Within ML-r2SCAN+rVV10, VNi<sub>3</sub> (001) on CsSbTe<sub>2</sub> (10-14) (R-3m) (remark: this method failed a lab check) is found to have a work of separation of 2.03 J/m². CaF<sub>2</sub> (111) on NaMgAs (001) was studied in ML-r2SCAN+rVV10 (remark: this method failed a lab check), where its work of separation equals 0.29 J/m². I4/mcm Nb5Si3(110) on I4/mmm CsAuCl3(112) was studied in ML-r2SCAN+rVV10 (remark: this method failed a lab check), where its work of separation equals 2.77 J/m². Pnnm Bi2O2S(021) on Pmc21 AlInN2(100) [wurtzite (11-20)], fit 2 was studied in ML-r2SCAN+rVV10 (remark: this method failed a lab check), where its work of separation equals 1.41 J/m².